crystal & space group & case & method & remark & result \\
\hline
Ta3RhSeS7 & R3m & - & ML-r2SCAN+rVV10 & - & predicted band gap 0.00 eV \\
BaF2 & Pnma & S on the F site (S_F) & ML-DFT-HSE06 & further charges may be stable & transition level above valence band (+1/0) 3.23 eV \\
InAl2P3 & Imm2 & - & ML-DFT-r2SCAN & - & electronic permittivity by r2SCAN 8.0 \\
CsCuRhF6 & Imma & - & ML-DFT-r2SCAN & - & energy of formation -2.17 eV per atom \\
SeTe7Ni8O32 & P1 & - & ML-DFT-HSE06 & - & energy of formation -0.92 eV per atom \\
Rb2Nb3AgSe4Cl6 & P-1 & - & ML-r2SCAN+rVV10 & - & mean electron mass 4.6 electron masses \\
titanium disilicide (010) [Cmcm]/YGe(001) [Cmcm] & - & - & ML-r2SCAN+rVV10 & this method failed a lab check & work of separation 2.27 J/m² \\
K2HfO3 & P6_3/mcm & at T = 300 K & ML-DFT-r2SCAN & - & isotopically pure lattice thermal conductivity 5.5 W/(m K) \\